Estimates, from a fitted model

props['Na4MnAs14']['ML-estimated mean atomic volume'] = '22.8 Å³'
This thesis concerns Zn2H10C12S2O11, which has an ML-estimated volume per atom of 10.5 Å³.